Q: What does ML-r2SCAN+rVV10 give for the (100) surface of Ag2SnSeTe2 (space group Cmc21)?
A: The ionization energy is 5.20 eV.

Task: estimate the ML-r2SCAN with HSE06 band edges result for Ag vacancy in Al7Si2Ag7PbO19 (space group P-1) (remark: further charges may be stable).
Answer: transition level above valence band (0/-1) 0.89 eV

Q: What does ML-r2SCAN+rVV10 give for the (121) surface plane of Bi<sub>2</sub>GeS<sub>5</sub> (space group P2<sub>1</sub>/c)?
A: The surface energy is 0.37 J/m2.

Q: What does ML-r2SCAN+rVV10 give for TaSr<sub>4</sub>RbS<sub>5</sub> (space group P6<sub>3</sub>/mmc) (calculated at 300 K)?
A: The isotopically pure lattice thermal conductivity is 3.4 W/(m K).